Estimated by a model fitted to DFT

We ran ML-predicted HSE06 hybrid DFT on a defect pair of nickel at an interstitial site and zirconium-site magnesium in m-zirconia and found that its binding energy of the complex ((Mg_Zr–Ni_i) (q = -2) formed from Mg_Zr (q = -2) + Ni_i (q = 0), positive means attraction) is 0.71 eV.
We ran ML-predicted HSE06 hybrid DFT on interstitial H next to interstitial N in wurtzite AlN (P63mc) and found that its binding energy of the complex ((H_i–N_i) (q = +1) formed from H_i (q = +1) + N_i (q = 0), positive means attraction) is 1.19 eV.
When a defect pair of a vacant selenium site and zinc-site zirconium in zinc selenide is calculated with estimated HSE06 hybrid DFT, the binding energy of the complex ((Zr_Zn–Va_Se) (q = 0) formed from Zr_Zn (q = 0) + Va_Se (q = 0), positive means attraction) is 1.47 eV.
When a defect pair of zirconium-site tantalum and oxygen-site nitrogen in ordered Hf0.5Zr0.5O2 (Pc, monoclinic) (an ordered alloy) is calculated with ML-HSE06 hybrid DFT, the binding energy of the complex (Fermi energy at the conduction band edge, positive means attraction) is -0.34 eV.
When a defect pair of oxygen-site sulfur and hafnium-site boron in monoclinic hafnium oxide is calculated with ML-estimated HSE06 hybrid DFT, the binding energy of the complex ((B_Hf–S_O) (q = +5) formed from B_Hf (q = -1) + S_O (q = +6), positive means attraction) is 5.04 eV.
When a defect pair of magnesium-site scandium and oxygen-site arsenic in magnesium oxide is calculated with ML-predicted HSE06 hybrid DFT, the binding energy of the complex ((As_O–Sc_Mg) (q = 0) formed from As_O (q = -1) + Sc_Mg (q = +1), positive means attraction) is 0.86 eV.
When a defect pair of indium-site rhenium and indium-site carbon in CuAu-I ordered In0.5Ga0.5As (P-4m2, tetragonal) (an ordered alloy) is calculated with ML-HSE06 hybrid DFT, the binding energy of the complex (neutral pair from neutral constituents, positive means attraction) is 0.11 eV.
We ran surrogate HSE06 hybrid DFT on a defect pair of a vacant calcium site and calcium-site tin in alpha-calcium fluoride and found that its binding energy of the complex ((Sn_Ca–Va_Ca) (q = -3) formed from Sn_Ca (q = -1) + Va_Ca (q = -2), positive means attraction) is -0.51 eV.
When a defect pair of iron at an interstitial site and cerium-site potassium in ceria (CeO2) is calculated with ML-estimated HSE06 hybrid DFT, the binding energy of the complex ((K_Ce–Fe_i) (q = +1) formed from K_Ce (q = -2) + Fe_i (q = +3), positive means attraction) is 2.11 eV.
We ran ML-HSE06 hybrid DFT on a defect pair of copper at an interstitial site and titanium-site niobium in rutile titanium dioxide (P42/mnm, tetragonal) and found that its binding energy of the complex ((Nb_Ti–Cu_i) (q = +4) formed from Nb_Ti (q = +1) + Cu_i (q = +3), positive means attraction) is 0.01 eV.
When a defect pair of vanadium at an interstitial site and nitrogen at an interstitial site in β-gallium oxide (C2/m, monoclinic) is calculated with ML-predicted HSE06 hybrid DFT, the binding energy of the complex ((N_i–vanadium_i) (q = +4) formed from N_i (q = +1) + vanadium_i (q = +3), positive means attraction) is -0.67 eV.
When a defect pair of gallium-site magnesium and arsenic-site carbon in gallium arsenide is calculated with estimated HSE06 hybrid DFT, the binding energy of the complex ((C_As–Mg_Ga) (q = -2) formed from C_As (q = -1) + Mg_Ga (q = -1), positive means attraction) is -0.15 eV.
We ran estimated HSE06 hybrid DFT on a defect pair of aluminum-site scandium and aluminum-site nickel in theta-alumina and found that its binding energy of the complex ((Ni_Al–Sc_Al) (q = -2) formed from Ni_Al (q = -2) + Sc_Al (q = 0), positive means attraction) is 0.15 eV.
We ran estimated HSE06 hybrid DFT on Br on O's site next to Zn on In's site in bixbyite In2O3 (Ia-3) and found that its binding energy of the complex ((Br_O–Zn_In) (q = +1) formed from Br_O (q = +1) + Zn_In (q = 0), positive means attraction) is 1.16 eV.
We ran ML-HSE06 hybrid DFT on Fe on Si's site next to interstitial F in α-quartz SiO2 (P3221) and found that its binding energy of the complex (neutral pair from neutral constituents, positive means attraction) is 1.49 eV.
We ran ML-estimated HSE06 hybrid DFT on a defect pair of silicon-site titanium and carbon-site hafnium in 4H-silicon carbide and found that its binding energy of the complex ((Hf_C–Ti_Si) (q = +1) formed from Hf_C (q = +1) + Ti_Si (q = 0), positive means attraction) is 0.87 eV.
We ran ML-predicted HSE06 hybrid DFT on a defect pair of hydrogen at an interstitial site and strontium-site tungsten in tetragonal strontium titanate (I4/mcm, tetragonal) and found that its binding energy of the complex ((W_Sr–H_i) (q = +3) formed from W_Sr (q = +2) + H_i (q = +1), positive means attraction) is 0.32 eV.
When a defect pair of silicon on the nitrogen site and silicon-site gallium in β-silicon nitride (P63/m, hexagonal) is calculated with ML-estimated HSE06 hybrid DFT, the binding energy of the complex ((Ga_Si–Si_N) (q = 0) formed from Ga_Si (q = -1) + Si_N (q = +1), positive means attraction) is 0.82 eV.
When a defect pair of strontium at a substitutional site and nitrogen at a substitutional site in diamond (carbon) is calculated with surrogate HSE06 hybrid DFT, the binding energy of the complex (Fermi energy at the valence band edge, positive means attraction) is 1.36 eV.
We ran ML-estimated HSE06 hybrid DFT on a defect pair of interstitial oxygen and lanthanum-site antimony in A-lanthanum oxide and found that its binding energy of the complex ((Sb_La–O_i) (q = -2) formed from Sb_La (q = 0) + O_i (q = -2), positive means attraction) is 0.73 eV.
When La on Ga's site next to interstitial Li in wurtzite GaN (P63mc) is calculated with ML-predicted HSE06 hybrid DFT, the binding energy of the complex (neutral pair from neutral constituents, positive means attraction) is 0.19 eV.
We ran ML-HSE06 hybrid DFT on Sn on Mo's site next to interstitial vanadium (V, which isn't a vacancy) in 2H-MoS2 (P63/mmc) and found that its binding energy of the complex ((Sn_Mo–vanadium_i) (q = +1) formed from Sn_Mo (q = -1) + vanadium_i (q = +2), positive means attraction) is 1.3 eV.
When a defect pair of oxygen-site carbon and oxygen-site carbon in bixbyite yttrium oxide is calculated with ML-HSE06 hybrid DFT, the binding energy of the complex ((C_O–C_O) (q = +8) formed from C_O (q = +4) + C_O (q = +4), positive means attraction) is -2.35 eV.
When a defect pair of hydrogen at an interstitial site and tellurium-site iodine in cadmium telluride is calculated with ML-HSE06 hybrid DFT, the binding energy of the complex (Fermi energy at mid-gap, positive means attraction) is -0.21 eV.
We ran ML-HSE06 hybrid DFT on a defect pair of a vacant silicon site and silicon-site tin in zinc-blende Si0.5Ge0.5 (an ordered alloy) and found that its binding energy of the complex ((Sn_Si–Va_Si) (q = +1) formed from Sn_Si (q = 0) + Va_Si (q = +1), positive means attraction) is 0.24 eV.
When a defect pair of beryllium-site gallium and beryllium-site barium in wurtzite beryllium oxide is calculated with estimated HSE06 hybrid DFT, the binding energy of the complex (neutral pair from neutral constituents, positive means attraction) is 0.33 eV.
When a defect pair of a vacant germanium site and oxygen-site tellurium in argutite (germanium dioxide) is calculated with ML-estimated HSE06 hybrid DFT, the binding energy of the complex (Fermi energy at the valence band edge, positive means attraction) is 7.33 eV.
We ran ML-HSE06 hybrid DFT on a defect pair of boron-site carbon and nitrogen-site arsenic in boron nitride (F-43m, cubic) and found that its binding energy of the complex ((As_N–C_B) (q = +1) formed from As_N (q = 0) + C_B (q = +1), positive means attraction) is 0.75 eV.
We ran estimated HSE06 hybrid DFT on a defect pair of tin-site tungsten and tin-site indium in alpha-tin monoxide (P4/nmm, tetragonal) and found that its binding energy of the complex ((In_Sn–W_Sn) (q = +1) formed from In_Sn (q = -1) + W_Sn (q = +2), positive means attraction) is 0.47 eV.
We ran ML-predicted HSE06 hybrid DFT on a defect pair of iron at an interstitial site and platinum at a substitutional site in germanium and found that its binding energy of the complex ((Pt_Ge–Fe_i) (q = 0) formed from Pt_Ge (q = -1) + Fe_i (q = +1), positive means attraction) is 0.97 eV.
We ran surrogate HSE06 hybrid DFT on Cl on P's site next to Cu on In's site in zinc-blende InP (F-43m) and found that its binding energy of the complex ((Cl_P–Cu_In) (q = 0) formed from Cl_P (q = +2) + Cu_In (q = -2), positive means attraction) is 1.81 eV.